According to ML-r2SCAN with HSE06's shift, amorphous La51Hf36Al13 oxide (remark: a learned potential made the glass; this method failed a lab check) has a predicted Tauc gap of 5.5 eV. At the ML-r2SCAN with HSE06 band edges level, Ca5Ag3 on AlGaN2(0001) (remark: this method failed a lab check) shows a Schottky barrier Φn of 1.3 eV. According to ML-r²SCAN, a crystalline TaC/amorphous Al2O3 stack, interfacial oxygen 2 nm⁻² (remark: a learned potential made the glass; this method failed a lab check) has an effective work function of 4.9 eV. At the ML-r²SCAN level, LiAc2TaWO9 in P-1 shows a predicted VBM–CBM gap of 3.7 eV. According to ML-r²SCAN, the (01-12) surface plane of H4Hf3N in R-3m has an E_vac − EF of 3.4 eV. At the ML-r2SCAN+U level, MgO4V2 in I4_1/a (calculated at 300 K) shows a lattice contribution to thermal conductivity in the isotopically pure limit of 34 W/(m·K). At the ML-r2SCAN+rVV10 level, the cubic Bi2Ir2O7 (111)/tetragonal TiAl (101) interface (remark: this method failed a lab check) shows a separation work of 4.6 J/m². According to ML-r2SCAN+rVV10, the tetragonal Ta2Ni (101)/orthorhombic Si2N2O (010) interface (remark: this method failed a lab check) has a separation work of 3.3 J/m². At the ML-r²SCAN level, Y2PbAt2 in R-3m (temperature: 300) shows a direction-averaged phonon thermal conductivity of the isotopically pure crystal at 300 K from the Boltzmann transport equation with r2SCAN of 2.4 W/(m·K). According to ML-HSE06 + SOC, the interface of Cd0.5Zn0.5Se with MgSe, (001) orientation, at the in-plane lattice constant of In0.0625Al0.9375Sb (remark: this method failed a lab check) has a ΔEv (first layer relative to the second layer) of 0.8 eV. At the ML-r2SCANh level, AsAuO4 in P3_121 shows a static dielectric constant ε0 of 5.9. At the ML-r2SCAN+rVV10 with HSE06 band edges level, selenium-site chlorine in NaSe2Sm in R-3m (remark: further charges may be stable; 4f levels left out) shows a (1+/0) thermodynamic transition level above the valence band edge of 2.5 eV.